Rough figures, taken from calculations and perturbed at random

α-Al2O3 [R-3c], C on O's site next to Si on Al's site by approximate HSE06 -> binding energy (positive if they attract) (C_O(+1) + Si_Al(+1) → C_O–Si_Al(+2)) 0.07 eV
baddeleyite-type hafnium oxide, Sn-F pair (Sn_{Hf}–Fᵢ) by approximate HSE06 (remark: Sn_Hf–F_i can rearrange into a lower defect; F_i can rearrange into a lower defect) -> binding energy (positive if they attract) (Sn_Hf(-2) + F_i(-1) → Sn_Hf–F_i(-3)) 0.26 eV
wurtzite aluminum nitride, Mg-H pair (Mg_{Al}–Hᵢ) by approximate HSE06 -> binding energy (positive if they attract) (Mg_Al(0) + H_i(+1) → Mg_Al–H_i(+1)) 0.57 eV
wurtzite GaN [P63mc], In on Ga's site next to Si on Ga's site by approximate HSE06 -> binding energy (positive if they attract) (Fermi level at the conduction band's bottom) 0.08 eV
ordered Hf₀.₅Zr₀.₅O₂ [Pc], Si-Sr pair (Si_{Hf}–Sr_{Hf}), chemically ordered alloy by approximate HSE06 -> binding energy (positive if they attract) (Si_Hf(0) + Sr_Hf(-2) → Si_Hf–Sr_Hf(-2)) 1.11 eV
bixbyite In2O3 [Ia-3], Zn on In's site next to Zr on In's site by approximate HSE06 -> binding energy (positive if they attract) (Zn_In(-1) + Zr_In(+1) → Zn_In–Zr_In(0)) 0.18 eV